Neural-network predictions for real and hypothetical materials (not calculations).

elemental rhodium [Pm-3n, No. 223], molybdenum dissolved at low concentration | ML-r²SCAN | enthalpy of dissolution of the solute from its elemental form: -0.98 eV
bct indium metal, manganese dissolved at low concentration | ML-r²SCAN | enthalpy of dissolution of the solute from its elemental form: 0.41 eV
aluminium, sulfur dissolved at low concentration | ML-r²SCAN | enthalpy of dissolution of the solute from its elemental form: 0.82 eV
copper [P6<sub>3</sub>/mmc, No. 194], selenium dissolved at low concentration | ML-r²SCAN | enthalpy of dissolution of the solute from its elemental form: 0.63 eV
zirconium [P6<sub>3</sub>/mmc, No. 194], lanthanum dissolved at low concentration | ML-r²SCAN | enthalpy of dissolution of the solute from its elemental form: 0.73 eV
columbium, iridium dissolved at low concentration | ML-r²SCAN | enthalpy of dissolution of the solute from its elemental form: -1.84 eV
beta-cobalt metal, antimony dissolved at low concentration | ML-r²SCAN | enthalpy of dissolution of the solute from its elemental form: 0.63 eV
elemental antimony [R-3m, No. 166], strontium dissolved at low concentration | ML-r2SCAN+rVV10 | enthalpy of dissolution of the solute from its elemental form: -1.16 eV
platinum, lanthanum dissolved at low concentration | ML-r²SCAN | enthalpy of dissolution of the solute from its elemental form: -2.50 eV